compound	space group	system	method	remark	result
non-crystalline La2O3-Nb2O5-BaO (molar ratio 43.7:24.4:31.9)	-	-	ML-r2SCAN with HSE06's shift	a learned potential made the glass; this method failed a lab check	predicted Tauc gap 4.76 eV
Al0.125Ga0.875As0.6875P0.3125/InxGa1−xAs (x = 0.0625) heterojunction, (001) orientation, at the in-plane lattice constant of InP	-	-	ML-HSE06 + SOC	this method failed a lab check	conduction-band offset (second layer minus the first layer) -0.30 eV
crystalline Nb3HfC4 on amorphous Al2O3 with 4.5 O/nm² between them	-	-	ML-r2SCAN	a learned potential made the glass; this method failed a lab check	EWF 4.06 eV
WB on 4H-SiC(000-1)	-	-	ML-r2SCAN with HSE06 band edges	this method failed a lab check	electron injection barrier 1.16 eV
Zn0.75Mg0.25Se0.25Te0.75/Al0.1875Ga0.8125As0.8125P0.1875 heterojunction, (001) orientation, at the in-plane lattice constant of GaSb	-	-	ML-HSE06 + SOC	this method failed a lab check	valence-band offset (first layer minus the second layer) -0.56 eV
trigonal PtGa3Zn3	P31m, No. 157	-	ML-r2SCAN, from the Fermi surface	-	average unscreened plasma frequency 6.31 eV
Zn3Cu2Ge5O15	P-31c	at 300 K	ML-r2SCAN+U	-	isotope-pure lattice thermal conductivity (LTC) 4.3 W m⁻¹ K⁻¹
cubic AlMgF6	Fm-3m, No. 225	-	ML-r2SCAN	-	predicted bandgap energy 0.00 eV
monoclinic Pt6FeCsTe2B2(231) slab	P2, No. 3	-	ML-RPBE	-	RPBE adsorption energy of C 3.04 eV
Ca3CdSe4	P-43m	-	ML-r2SCAN+rVV10	without LO-TO splitting	highest-frequency Γ mode without LO–TO splitting 229 cm^-1
SrLaSbHfO6	F-43m	-	ML-HSE06	-	high-frequency dielectric constant 4.84
AlGaN2(000-1) covered by RhO2	-	-	ML-r2SCAN	-	interfacial energy per unit area (γ_int) -3.53 J/m^2
PtS2 monolayer on an Ir(100) electrode	-	-	ML-r2SCAN+rVV10	-	unrelaxed interfacial cleavage energy 2.19 J/m^2
non-crystalline In2O3-Nb2O5-SiO2-TiO2 (molar ratio 53.7:11.6:19.8:14.9)	-	-	ML-r2SCAN+rVV10	a learned potential made the glass	energy of formation ΔE_f -2.28 eV per atom
monoclinic Y2SiPtC3	P2_1/m, No. 11	neutral vacancy on the platinum sublattice (V(Pt)), Pt-rich growth conditions	ML-r2SCAN	-	ΔE_f 2.46 eV
AlN(10-10) covered by TiPt3	-	-	ML-r2SCAN	-	interfacial energy per unit area (γ_int) 1.98 J/m^2
InGaO3(10-12)/tetragonal GeO2(100) heterojunction	-	-	ML-r2SCAN+rVV10 with HSE06 band edges	-	valence-band offset (film minus the substrate) -0.11 eV
Sr in the Cu matrix (T = 750 K)	-	-	ML-r2SCAN	-	free energy change per solute atom on segregation from the bulk to grain boundaries -1.94 eV
tetragonal AgYP2(001) slab	P4/nmm, No. 129	-	ML-r2SCAN	-	electron work function 5.05 eV
Ac2S3	C2/m	-	ML-r2SCAN+rVV10	-	formation energy from the elements -2.51 eV per atom
orthorhombic Cu2CaS2(210) slab	Pnma, No. 62	-	ML-r2SCAN+rVV10	-	E_surf 0.76 J/m^2
tetragonal TaCl4F	I-4, No. 82	-	ML-HSE06+D3	-	predicted bandgap energy 4.36 eV
triclinic CdNa3SbO5	P-1, No. 2	-	ML-HSE06	-	predicted bandgap energy 3.32 eV
non-crystalline Se52Ga23Te22Ge3	-	-	ML-r2SCAN+rVV10	a learned potential made the glass	Young's modulus 23.7 GPa